formula  symmetry  method  average electron effective mass [m_0]
RbCuThSe3  Cmcm  ML-r2SCAN+rVV10  1.00
Nb₆SnO₂F₂₂  P6₃mc, no. 186  ML-r²SCAN  22.4
Ca₇SeBr₁₂  R3̄, no. 148  ML-r2SCAN+rVV10  0.78
CsIn3Cl8  P-3m1  ML-r2SCAN+rVV10  0.81
CuFe₂(SiO₄)₂  P222₁, no. 17  ML-r2SCAN+U  15.5
Ni₂H₄C₂O  R3̄m, no. 166  ML-r²SCAN  1.66
Cs6KLiTl4Cl12  C2/m  ML-r2SCAN+rVV10  0.90
Li₄FeNbW₂O₁₂  P1, no. 1  ML-r2SCAN+U  3.6